Estimates, from a fitted model

Table. ML-estimated formation enthalpy [eV/at.].
PdCu2 -0.11
MgRb2H4 -0.34
NiAl2 -0.47
Li3Sr4PW2O14 -2.9
iron monoantimonide -0.08
P6_3/mmc Y2Nb 0.00
CoGdO3 -2.6
Ca9B2Rh3N11 -1.0
P63/mcm Zn5Sb3 -0.10
Ta2Sc3K9F28 -3.6
Zr5In3 -0.42
Ca0.95Ni0.05O -3.2
Ti3Si -0.52
AgGdCs2Cl6 -2.2
P-3m1 Al2SrH8 -0.25
thulium phosphide -1.7
Hf4O -1.2
barium sulfite -2.5
ErP3Ni -0.9
VErKSb3O9 -2.2
CrSb0.6P0.4 -0.25
FeGa2 -0.16
V0.95Sb0.05O1.01 -2.2
Nb4SrO11 -3.0
MnN2 0.06
Ag9In4Al2As3P6 -0.18
Fe2Se -0.20
BiS0.2Te0.8I -0.29
R-3c SnSiO3 -2.4
antimony pentabromide -0.47
BiEu -1.1
Ca3Rb4F10 -3.6